compound; symmetry; system; method; remark; result
AlGaAs (75% Al)–Hg0.375Zn0.625S0.6875Se0.3125 heterointerface, (001) orientation, at the in-plane lattice constant of GaAs; -; -; ML-HSE06+SOC; this method failed a lab check; valence band offset ΔEv (positive if lower in Hg0.375Zn0.625S0.6875Se0.3125) 0.56 eV
AlGaP (50% Al)–Ge heterointerface, (001) orientation, at the in-plane lattice constant of Si0.75Ge0.25; -; -; ML-HSE06+SOC; this method failed a lab check; valence band offset ΔEv (positive if lower in Ge) -1.46 eV
amorphous Si56Ti44 oxide; -; -; an ML model of a learned potential; -; density ρ 2.82 g/cm3
Ra2AlNbO6; #225; Ra diffusion via vacancies, ion charge: 2, path: the easiest; ML-HSE06 on a learned potential's paths; -; migration barrier 4.29 eV
monolayer BiOCl/IrO2(110); -; -; ML-r²SCAN+rVV10; -; work per unit area to rigidly separate the interface 0.82 J m⁻²
Sr2PdMnO3S; P4/nmm; (100) surface; ML-DFT-r2SCAN; -; vacuum work function 3.33 eV
PrNi2Si2; #139; (103) surface; ML-RPBE; -; DFT (RPBE) adsorption energy for O* -1.44 eV
Si(100)/TaRh3 interface, with Sb segregated at the interface; -; -; ML-DFT-r2SCAN; -; energy per unit interface area -0.27 J m⁻²